Predictions of a model fitted to DFT for materials that may not exist (not calculations)

Within ML-r2SCAN shifted to the HSE06 gap, Ba2CdF2O2 [No. 139] is found to have a refractive index at long wavelengths of 1.81. The (1 1 1) facet of ordered Hf0.5Ti0.5O2 [No. 2] (from the bulk band edges) was studied in ML-r2SCAN meta-GGA, where its electron affinity equals 3.93 eV. Ag6Al5 [P-1] was studied in ML-r2SCAN meta-GGA, where its elastic constant (C44) equals 36.8 GPa. BiF12Zn6 [No. 2] was studied in ML-r2SCAN meta-GGA, where its elastic constant (C66) equals 22.1 GPa. MoSi2Ta3 [No. 65] was studied in ML-r2SCAN meta-GGA, where its absorption of a small sphere in water (700 to 1350 nm) equals 4.00 μm²/μm³. RhTbZn [No. 62] was studied in ML-r2SCAN meta-GGA, where its mean sound speed equals 2.06 km/s. CaLa2In2O7 [P4/mbm] was studied in ML-r2SCAN meta-GGA, where its birefringence equals 0.019. Within ML-r2SCAN meta-GGA, Eu8H24LiNa7 [No. 221] is found to have a mean sound speed of 2.74 km/s. Within ML-r2SCAN+U shifted to the HSE06 gap, C2CrIn3Mo3O15Sr [No. 2] is found to have a birefringence at long wavelengths of 0.150. Within ML-r2SCAN with HSE06's shift, amorphous Zr51W49 oxide (remark: a learned potential made the glass; this method failed a lab check) is found to have a refractive index at 633 nm of 2.014. Within ML-r2SCAN meta-GGA, Ir7Ge [Fm-3m] is found to have a Debye temperature of 413 K. Within ML-HSE06 hybrid DFT, Be3Mg3Na8S10 [No. 25] is found to have an estimated least direct gap of 4.02 eV.